Estimated by a model fitted to DFT

We ran surrogate HSE06 on Cu on Hf's site next to interstitial Cu in monoclinic HfO2 [P21/c] and found that its binding energy (positive if they attract) (between neutral defects) is 6.75 eV. When the Bi-Mn pair (Bi_{Si}–Mn_{i}) in c-Si is calculated with ML-predicted HSE06, the binding energy (positive if they attract) (between neutral defects) is 0.44 eV. When the Be-Cl pair (Be_{C}–Cl_{i}) in 3C-SiC is calculated with ML-estimated HSE06, the binding energy (positive if they attract) (Fermi level at mid-gap) is 2.33 eV.